Throughout this document, values are a machine-learned model's estimates of what the named functional would produce, not calculations or measurements. Some random noise has been added.

Result for substitutional Mg directly beside substitutional S on the Si site in silicon, estimated HSE06 level, binding energy (drop in energy from two distant neutral defects to one neutral pair): about 3.0 eV.
When the Fe_i defect held at a vacant site bordered by three Sn in substitutional positions in germanium is treated with estimated HSE06, the trap binding energy (last interstitial only, all species neutral, positive if trapped) is about 2.6 eV.
Note that the estimated HSE06 defect binding energy (pair and separate parts all uncharged, positive means bound) for O substituting for Ge adjacent to the Li-on-Si substitution in SiGe, ordered as zinc blende (the real alloy is random) is 2.79 eV.
What does estimated HSE06 give for the defect-defect binding energy of the Ru_i defect and one Ta atom in place of a host Ge atom on neighbouring sites in SiGe, ordered as zinc blende (the real alloy is random) (remark: all defects neutral)? 1.64 eV.
For the pair binding strength (energy by which the neutral pair lies below its separate neutral constituents) for the Ge monovacancy with a single Cr atom replacing Si as its nearest neighbour in SiGe (F-43m), the estimated HSE06 value is about 1.9 eV.
For a pair of adjacent defects in Si (Fd-3m) comprising the Zn interstitial and a single B interstitial, the estimated HSE06 association energy (energy released on pairing, with all species neutral) is 1.7 eV.
The entry for a vacancy whose nearest neighbours include one Mg in Ge (Fd-3m) with Mo at an interstitial site attached (remark: all defects neutral) records the estimated HSE06 interstitial trapping energy as about 2.5 eV.
For Sr on a host lattice site adjacent to Re on the Si sublattice in Si (Fd-3m), the association energy (energy released on pairing, with all species neutral) at the estimated HSE06 level of theory is 2.3 eV.
Estimated binding energy (neutral pair relative to its separate neutral parts, positive if bound) for substitutional S on the Ge site and Mn on the Ge sublattice side by side in SiGe (estimated HSE06): 2.0 eV.
The complex binding energy (sum of the two neutral formation energies minus that of the neutral pair) that estimated HSE06 assigns to an extra O atom between lattice sites and Cd on the Ge sublattice on neighbouring sites in Ge (Fd-3m) is about 0.6 eV.
Modelling the Na_i defect immediately neighbouring C at a site normally held by Ge in SiGe, ordered as zinc blende (the real alloy is random) with estimated HSE06, one finds that the pairing energy (isolated neutral defects minus neutral pair, positive if bound) is 0.3 eV.
Within estimated HSE06, the binding energy of the added interstitial for the Pd_i defect attached to the N3V complex in silicon (remark: all defects neutral) comes to 1.9 eV.
Within estimated HSE06, the overall binding energy for a dopant-vacancy complex of composition Al2Si2V in germanium (remark: all defects neutral) comes to 1.0 eV.
If estimated HSE06 is used for the Co-on-Si substitution and Mg on a host lattice site on neighbouring sites in silicon, the resulting neutral binding energy (referenced to the two isolated neutral defects, positive if pairing is favoured) is about 1.1 eV.
